{"formula": "SrCaFe4SnAu3", "sg": "No. 115", "xc": "ML-r2SCAN", "intraband plasma frequency [eV]": 3.1}